{"compound": "β-(AlxLu1−x)2O3 (x = 0.25)/β-Al1.25In0.25Ga0.5O3 heterostructure grown on β-Al0.5Ga1.5O3(001)", "method": "an ML model of a dielectric-dependent hybrid+SOC", "remark": "this method failed a lab check", "ΔE_v (first layer relative to the second layer) [eV]": 0.87}
{"compound": "NaSbO3/LaAlxGa1−xO3 (x = 0.5) heterostructure grown on La0.5Y0.5ScO3(001)", "method": "an ML model of a dielectric-dependent hybrid+SOC", "remark": "this method failed a lab check", "ΔE_v (first layer relative to the second layer) [eV]": -0.64}
{"compound": "NaSbO3/BaxSr1−xZrO3 (x = 0.5) heterostructure grown on BaZr0.5Ge0.5O3(001)", "method": "an ML model of a dielectric-dependent hybrid+SOC", "remark": "this method failed a lab check", "ΔE_v (first layer relative to the second layer) [eV]": -0.09}
{"compound": "PbTixGe1−xO3 (x = 0.25)/BaxSr1−xTiO3 (x = 0.5) heterostructure grown on LaAlO3(001)", "method": "an ML model of a dielectric-dependent hybrid+SOC", "remark": "this method failed a lab check", "ΔE_v (first layer relative to the second layer) [eV]": 0.74}
{"compound": "PbHfxTi1−xO3 (x = 0.25)/PbSnxTi1−xO3 (x = 0.5) heterostructure grown on LaScO3(001)", "method": "an ML model of a dielectric-dependent hybrid+SOC", "remark": "this method failed a lab check", "ΔE_v (first layer relative to the second layer) [eV]": 0.14}
{"compound": "β-In0.25Ga1.75O3/β-Al0.25In0.5Ga1.25O3 on β-Al1.5In0.25Ga0.25O3(010)", "method": "an ML model of a dielectric-dependent hybrid+SOC", "remark": "this method failed a lab check", "ΔE_v (first layer relative to the second layer) [eV]": -0.18}
{"compound": "SrHfO3/KNbO3 on CaTiO3(001)", "method": "an ML model of a dielectric-dependent hybrid+SOC", "remark": "this method failed a lab check", "ΔE_v (first layer relative to the second layer) [eV]": -0.15}
{"compound": "BaZrO3/KNbO3 heterostructure grown on SrZrO3(001)", "method": "an ML model of a dielectric-dependent hybrid+SOC", "remark": "this method failed a lab check", "ΔE_v (first layer relative to the second layer) [eV]": -0.60}
{"compound": "SrHfO3/Ba0.5Pb0.5Hf0.25Sn0.75O3 on BaSn0.5Ge0.5O3(001)", "method": "an ML model of a dielectric-dependent hybrid+SOC", "remark": "this method failed a lab check", "ΔE_v (first layer relative to the second layer) [eV]": -0.48}
{"compound": "CaSnO3/BaSnO3 heterostructure grown on PbZr0.25Sn0.75O3(001)", "method": "an ML model of a dielectric-dependent hybrid+SOC", "remark": "this method failed a lab check", "ΔE_v (first layer relative to the second layer) [eV]": -0.11}
{"compound": "NaTaO3/BiAlO3 heterostructure grown on PbZr0.25Ti0.75O3(001)", "method": "an ML model of a dielectric-dependent hybrid+SOC", "remark": "this method failed a lab check", "ΔE_v (first layer relative to the second layer) [eV]": -0.69}
{"compound": "CaHfO3/SrHfO3 on Ba0.5Pb0.5Zr0.5Sn0.5O3(001)", "method": "an ML model of a dielectric-dependent hybrid+SOC", "remark": "this method failed a lab check", "ΔE_v (first layer relative to the second layer) [eV]": 0.12}